README: all listed values are machine-learned estimates of what the stated method would give and should not be cited as calculations or measurements. Some random noise has been added.

This section concerns the defect in α-germanium made by adding the Al interstitial to a dopant-vacancy complex of composition Be3V (remark: all defects neutral), whose interstitial-to-cluster binding energy in ML-predicted DFT-HSE06 is 3.4 eV.
At the ML-predicted DFT-HSE06 level, the E<sub>bind</sub> (positive = bound) for neutral pair from neutral constituents for the H<sub>i</sub>-Zn<sub>Si</sub> complex in zincblende SiGe (compositionally ordered alloy) is 2.2 eV.
The short answer is that the ML-predicted DFT-HSE06 binding energy Eb (neutral pair from neutral constituents, > 0 is attractive) for the (Niᵢ–Cu_{Si}) defect complex in Si is 2.04 eV.
Method: ML-predicted DFT-HSE06; property: binding energy Eb (neutral defects, positive means attraction); structure: a H-for-Ge substitution next to interstitial Hf in zinc-blende Si0.5Ge0.5 (No. 216, an ordered alloy); value: 3.0 eV.
Method: ML-predicted DFT-HSE06; property: association energy (neutral pair from neutral constituents, positive means attraction); structure: P on Si's site next to interstitial Zr in zinc-blende SiGe (F-43m, an ordered alloy); value: 0.67 eV.
The entry for a dopant-vacancy complex of composition AlB2V in diamond-cubic Ge (remark: all defects neutral) records the ML-predicted DFT-HSE06 cumulative binding energy as 0.3 eV.
Q: What is the ML-predicted DFT-HSE06 E$_b$ (neutral defects, energy released on pairing) for a nearest-neighbor Bi$_{\mathrm{Si}}$–Na$_{\mathrm{Si}}$ pair in Si-I? A: about 2.1 eV.
With exchange and correlation described by ML-predicted DFT-HSE06, the association energy (neutral pair from neutral constituents, energy released on pairing) for substitutional Y on the Si site adjacent to substitutional Br on the Si site in zinc-blende Si0.5Ge0.5 (No. 216, ordered alloy structure) is 1.9 eV.
With the ML-predicted DFT-HSE06 functional, the full dissociation energy (cost of separating the cluster into a vacancy and individual dopants, all neutral) for a vacancy with three Ge and one Bi on neighbouring lattice sites in diamond cubic Si (Fd-3m) works out to 3.3 eV.
For Ta in an interstitial position next to Na at a substitutional site in diamond-cubic germanium (#227), the binding energy of the complex (positive means attraction) for neutral defects expected from ML-predicted DFT-HSE06 is 2.5 eV.
Here the binding energy Eb (isolated defects minus complex) for neutral pair from neutral constituents for interstitial Hf next to interstitial O in zinc-blende SiGe (F-43m, an ordered alloy) is given by ML-predicted DFT-HSE06 as 0.5 eV.
The entry for an extra H atom between lattice sites held at the Al2V cluster in elemental silicon-I records the ML-predicted DFT-HSE06 attachment energy (one extra neutral interstitial joining a neutral cluster, positive if bound) as 2.3 eV.
Estimated binding energy E$_b$ for neutral pair from neutral constituents (positive if bound) for C at an interstitial site adjacent to a Ti substitutional in diamond-cubic germanium (Fd-3m, #227) (ML-predicted DFT-HSE06): 2.5 eV.
Based on ML-predicted DFT-HSE06, the pair binding energy for neutral defects (positive = bound) for the Li interstitial next to a substitutional Ga dopant in diamond-cubic germanium (Fd-3m, cubic) is estimated at 1.0 eV.
Density functional theory with ML-predicted DFT-HSE06 puts the binding energy (positive if they attract) (between neutral defects) for the (Ba(Si) + Na(i)) complex in zinc-blende Si0.5Ge0.5 (modeled as an ordered alloy) at 2.3 eV.
We report the ML-predicted DFT-HSE06 binding energy of the complex for neutral defects (positive means attraction) for the F–Au complex (F$_{i}$–Au$_{i}$) in elemental silicon-I as 1.26 eV.
System: a vacancy with two Zn on neighbouring lattice sites in diamond-cubic Ge (Fd-3m) after capturing the Cl interstitial; functional: ML-predicted DFT-HSE06; capture energy (drop in energy on adding one neutral interstitial to the neutral cluster): 3.3 eV.
Result for Ag on Si's site next to interstitial vanadium in zinc-blende SiGe (F-43m, an ordered alloy), ML-predicted DFT-HSE06 level, complex binding energy for neutral pair from neutral constituents (isolated defects minus complex): 1.7 eV.
